# Learned estimates of DFT results for possibly hypothetical materials (not simulated directly)

We ran ML-r²SCAN on a neutral missing Al atom in Al₃Te₄ (No. 148) (Al-rich) and found that its formation energy is 0.08 eV. We ran ML-r²SCAN on a neutral missing S atom in Y₃CuBiS₇ (No. 173) (S-rich) and found that its formation energy is 0.53 eV. We ran ML-r²SCAN on a neutral O vacancy in CdGeO3 (P-1) (O-rich) and found that its formation energy is 3.21 eV. We ran ML-r²SCAN on a neutral Ga vacancy in Sc3Zn6Ga9Hg2Pd2 (Immm) (Ga-rich) and found that its formation energy is 0.35 eV. We ran ML-r²SCAN on a neutral missing Au atom in La₂AuZn (No. 123) (Au-rich) and found that its formation energy is 1.89 eV. We ran ML-r²SCAN on a neutral Se vacancy in Cd4Bi2Se7 (R-3m) (Se-rich) and found that its formation energy is 1.72 eV. When a neutral Ni vacancy in Y2Mn5Ni12 (R-3m) (Ni-rich) is calculated with ML-r²SCAN, the formation energy is 1.27 eV. We ran ML-r²SCAN on a neutral missing Ni atom in eta-carbide-type Ti₄Ni₂O (Ni-rich) and found that its formation energy is 1.98 eV. When a neutral missing Sr atom in distrontium silicide (No. 62) (Sr-rich) is calculated with ML-r²SCAN, the formation energy is 2.35 eV. We ran ML-r²SCAN on a neutral missing Cr atom in NaLiCr₂O₇ (No. 63) (Cr-rich) and found that its formation energy is 9.38 eV. When a neutral missing O atom in alpha-chromium(III) phosphate (O-rich) is calculated with ML-r²SCAN+U, the formation energy is 4.65 eV. We ran ML-r²SCAN+rVV10 on a neutral missing Se atom in SrPbSe₂ (No. 166) (Se-rich) and found that its formation energy is 3.65 eV. We ran ML-r²SCAN on a neutral missing Se atom in KSbSe₂ (No. 65) (Se-rich) and found that its formation energy is 1.40 eV. We ran ML-r²SCAN on a neutral missing Sn atom in SnLaPtGe₂ (No. 12) (Sn-rich) and found that its formation energy is 1.14 eV. We ran ML-PBEsol on a neutral missing As atom in Ti₅C₄As (No. 194) (As-rich) and found that its formation energy is 1.03 eV. We ran ML-r²SCAN on a neutral missing O atom in Hf₃SnO₈ (No. 15) (O-rich) and found that its formation energy is 4.70 eV.